* Ni<sub>3</sub>Sb in contact with Cd<sub>2</sub>SeTe(001): ML-r2SCAN meta-GGA interface energy 0.70 J/m^2
* RhTe<sub>2</sub>/1L-h-BN junction: ML-r²SCAN+rVV10 unrelaxed work of separation W<sub>sep</sub> 0.25 J/m^2
* PbSn<sub>0.25</sub>Zr<sub>0.75</sub>O<sub>3</sub>/KNbO<sub>3</sub> heterostructure, coherently strained to (001)-oriented PbHf<sub>0.25</sub>Sn<sub>0.75</sub>O<sub>3</sub>: an ML model of a dielectric-dependent hybrid + SOC (remark: this method failed a lab check) electron barrier from PbZr<sub>0.75</sub>Sn<sub>0.25</sub>O<sub>3</sub> into KNbO<sub>3</sub> -1.36 eV
* amorphous Mg91Hf9 oxide: ML-r²SCAN+rVV10 (remark: a learned potential made the glass) density ρ 3.83 g cm⁻³
* Si15GeO32 in Fmmm, (011) surface: ML-r2SCAN meta-GGA E<sub>surf</sub> 1.56 J/m^2
* Ru<sub>5</sub>Si<sub>3</sub>(010)/Cu(110) stack: ML-r²SCAN+rVV10 (remark: this method failed a lab check) W<sub>sep</sub> 3.68 J/m^2
* lanthanum iridium phosphide La<sub>2</sub>Ir<sub>5</sub>P<sub>2</sub> in P4/mmm: ML-r2SCAN meta-GGA shear modulus μ 85 GPa
* amorphous Si67La26Mg7 oxynitride with 34% N: ML-HSE06 hybrid DFT (remark: a learned potential made the glass) predicted energy gap including band tails 4.37 eV
* CdHf on amorphous SiO2: ML-r2SCAN meta-GGA (remark: a learned potential made the glass) unrelaxed work of separation 0.56 J/m^2
* palladium niobium magnesium nitride Pd<sub>2</sub>Nb<sub>5</sub>Mg<sub>2</sub>N<sub>6</sub> in P3m1, (10-10) surface plane: ML-RPBE RPBE adsorption energy of H -0.73 eV
* gold zirconium telluride Au<sub>2</sub>ZrTe<sub>3</sub> in C2/m, (010) surface plane: ML-r²SCAN+rVV10 ionisation energy 5.03 eV
* Pd(001) on MgCO3(10−14) (calcite structure): ML-r²SCAN+rVV10 with HSE06 band edges n-type barrier height 3.13 eV
* AlP<sub>0.25</sub>As<sub>0.75</sub>/GaSb<sub>0.25</sub>As<sub>0.75</sub> heterostructure, coherently strained to (110)-oriented GaAs: ML-HSE06 + SOC (remark: this method failed a lab check) hole barrier from AlAs<sub>0.75</sub>P<sub>0.25</sub> into GaAs<sub>0.75</sub>Sb<sub>0.25</sub> -1.10 eV
* amorphous silicon yttrium zirconium barium oxynitride (Y/(Si+Y+Zr+Ba) = 0.2, Zr/(Si+Y+Zr+Ba) = 0.16, Ba/(Si+Y+Zr+Ba) = 0.13, N/(N+O) = 0.18): ML-r²SCAN with HSE06's shift (remark: a learned potential made the glass; this method failed a lab check) predicted E<sub>Tauc</sub> 4.44 eV
* Cd(0001)/1L-MoSe<sub>2</sub> junction: ML-r²SCAN+rVV10 with HSE06 band edges (remark: this method failed a lab check) n-type barrier height 0.38 eV
* CaSnCuTe2S in Cmcm, Cu migration by the vacancy mechanism, charge: 1, path: the easiest: ML-HSE06 on a learned potential's paths migration energy 0.52 eV
* thallium indium antimonide TlInSb<sub>2</sub> in I2<sub>1</sub>2<sub>1</sub>2<sub>1</sub>, temperature: 300: ML-r²SCAN+rVV10 directionally averaged lattice thermal conductivity κ<sub>l</sub> at 300 K for a monoisotopic composition (Peierls–Boltzmann equation, r2SCAN) 2.42 W/(m·K)
* lanthanum scandium germanide LaScGe in I4/mmm: ML-r2SCAN meta-GGA (remark: without LO-TO splitting) maximum zone-center phonon frequency (no LO-TO splitting) 224 cm⁻¹
* Ni<sub>3</sub>GeSn in Pnma, (001) surface plane: an ML model of the study of adsorption in HSE06 (starting from r²SCAN's structures) F adsorption energy (HSE06) -0.21 eV
* Tl<sub>3</sub>Nb/amorphous HfO<sub>2</sub> interface: ML-r2SCAN meta-GGA (remark: a learned potential made the glass) unrelaxed work of separation 0.43 J/m^2
* LaMnOSe2 in C2/m: ML-r2SCAN meta-GGA shear modulus μ 38.7 GPa
* Al<sub>2</sub>Te<sub>2</sub>Se in Imm2, (101) surface plane, from the bulk band edges: ML-HSE06 hybrid DFT ionisation energy 6.44 eV
* amorphous Si<sub>0.66</sub>Ca<sub>0.19</sub>Al<sub>0.1</sub>P<sub>0.05</sub>O<sub>1.78</sub>: ML-r²SCAN+rVV10 (remark: a learned potential made the glass) density ρ 2.50 g cm⁻³
* cesium potassium selenide CsKSe in P-1: ML-r2SCAN meta-GGA predicted energy band gap 2.51 eV